Approximate values: calculated results with some random noise added.

The predicted change in the band offsets of Al<sub>0.5</sub>Ga<sub>0.5</sub>As relative to GaAs for Fe replacing Al or Ga at the interface of Al<sub>0.5</sub>Ga<sub>0.5</sub>As grown on GaAs(001) (impurity sheet density 1.56×10¹⁴ cm⁻²), using approximate HSE06, is about 0.0 eV.
For Sn in place of Ge or Si at the interface of Si0.5Ge0.5 on Si(001) (1.69×10¹⁴ per cm²) (remark: the alloy is an ordered stand-in), the shift in band alignment of Si<sub>0.5</sub>Ge<sub>0.5</sub> with respect to silicon expected from approximate HSE06 is 0.00 eV.
Using approximate HSE06, we find that the shift in band alignment of GaAs with respect to germanium for Sn_Ge at the GaAs/Ge(110) heterointerface (impurity sheet density 1.46×10¹⁴ cm⁻²) is 0.00 eV.
For the shift in band alignment of Si<sub>0.75</sub>Ge<sub>0.25</sub> with respect to silicon for the Si<sub>0.75</sub>Ge<sub>0.25</sub>/Si(001) heterojunction with N on an interfacial Ge or Si site (impurity sheet density 0.84×10¹⁴ cm⁻²) (remark: another sort of site lies lower; the alloy is an ordered stand-in; a nearly equal site gives another shift), the approximate r2SCAN value is about 0.0 eV.
The table lists the approximate r2SCAN shift in band alignment of Si<sub>0.5</sub>Ge<sub>0.5</sub> with respect to silicon for Sn in place of Ge or Si at the interface of Si0.5Ge0.5 on Si(001) (0.84×10¹⁴ per cm²) (remark: the alloy is an ordered stand-in) as 0.02 eV.
Going by approximate HSE06, the change in the band offsets of In<sub>0.5</sub>Al<sub>0.5</sub>P relative to In<sub>0.5</sub>Ga<sub>0.5</sub>P for the In<sub>0.5</sub>Al<sub>0.5</sub>P/In<sub>0.5</sub>Ga<sub>0.5</sub>P(001) heterojunction with an interfacial H interstitial (impurity sheet density 1.55×10¹⁴ cm⁻²) should be -0.03 eV.
Within the approximate HSE06 approximation, the change in the band offsets of In<sub>0.25</sub>Ga<sub>0.75</sub>N relative to GaN for Al replacing Ga or In at the interface of In<sub>0.25</sub>Ga<sub>0.75</sub>N grown on GaN(0001) (impurity sheet density 2.85×10¹⁴ cm⁻²) takes the value about 0.1 eV.
Within the approximate r2SCAN approximation, the change in the band offsets of In<sub>0.5</sub>Ga<sub>0.5</sub>As relative to InP for Al replacing Ga or In at the interface of In<sub>0.5</sub>Ga<sub>0.5</sub>As grown on InP(001) (impurity sheet density 0.72×10¹⁴ cm⁻²) takes the value about 0.00 eV.
